Predictions of a model fitted to DFT for possibly hypothetical materials (not simulated directly)

Al56B10Ni10Ti24 metallic glass; ML-r2SCAN meta-GGA (remark: a learned potential made the glass; the modulus is about 15% above a fully relaxed glass's); elastic modulus 132 GPa
Ti48Hf31Nb17Al4 metallic glass; ML-r2SCAN meta-GGA (remark: a learned potential made the glass; the modulus is about 15% above a fully relaxed glass's); elastic modulus 86 GPa
Hf56Ta13Si24Cu7 metallic glass; ML-r2SCAN meta-GGA (remark: a learned potential made the glass; the modulus is about 15% above a fully relaxed glass's); elastic modulus 134 GPa
amorphous 33.3La2O3-29.3Al2O3-37.4HfO2 (mol%); ML-r²SCAN+rVV10 (remark: a learned potential made the glass); elastic modulus 104 GPa
a-Ge24Te57Se19; ML-r²SCAN+rVV10 (remark: a learned potential made the glass); elastic modulus 18 GPa
Ge9Ba68Sb23 metallic glass; ML-r²SCAN+rVV10 (remark: a learned potential made the glass); elastic modulus 23 GPa
amorphous 50.4Al2O3-25.6SiO2-24.1SrO (mol%); ML-r²SCAN+rVV10 (remark: a learned potential made the glass); elastic modulus 101 GPa
Co76B11Fe9Ta4 metallic glass; ML-r2SCAN meta-GGA (remark: a learned potential made the glass; the modulus is about 15% above a fully relaxed glass's); elastic modulus 166 GPa